Neural-network predictions (not calculations):

We ran ML-r2SCAN+rVV10 on Ga(010) bonded to Sr-terminated orthorhombic perovskite-type SrHfO3(101) (remark: this method failed a lab check) and found that its work of separation is 1.13 J/m². When CuAu(101) bonded to X1 oxyorthosilicate-type La2SiO5(100) is calculated with ML-r2SCAN+rVV10 (remark: this method failed a lab check), the work of separation is 0.89 J/m². When Au(001) bonded to Fe2P-type Pd2Si(11−21) is calculated with ML-r2SCAN+rVV10 (remark: this method failed a lab check), the work of separation is 2.60 J/m². We ran ML-r2SCAN+rVV10 on Ni(001) bonded to B-terminated CuAl2-type W2B(001) (remark: this method failed a lab check) and found that its work of separation is 4.94 J/m².